# Neural-network predictions (not calculations)

Crystal; Space group; Theory; ΔEf [eV atom⁻¹]
In2O6W; Pnnm; ML-DFT (r2SCAN); -2.03
In2IrPt3RhSi6Sr; P4/nmm; ML-DFT (r2SCAN); -0.74
Al4I5Nb; I4/m; ML-DFT (r2SCAN); -0.33
Ba31NO31Y; C2/m; ML-DFT (r2SCAN); -2.72
Al2CuPS6Zr2; Cm; ML-HSE06+D3; -1.29
CaCr2Sc4Te; P2/m; ML-DFT (r2SCAN); -0.26
Ba8Ni2Cu; C2/m; ML-DFT (r2SCAN); 0.06
AmFrTe2; R-3m; ML-r2SCAN+rVV10; -1.41
Ti2HgMo2Pt2W; Pmm2; ML-DFT (r2SCAN); -0.38
Lu4Te5; P-421m; ML-DFT (r2SCAN); -1.43
Gd2MgO6Pt; P21/c; ML-DFT (r2SCAN); -2.72
NiAl2SiO6; P21/c; ML-DFT (r2SCAN); -2.75
AgPY3; Pnma; ML-DFT (r2SCAN); -0.87
AuTcZr2; P4/mmm; ML-DFT (r2SCAN); -0.53
Gd4Al4O11; R-3m; ML-HSEsol; -3.33
H3MgNi; Pm-3m; ML-DFT (PBEsol); -0.22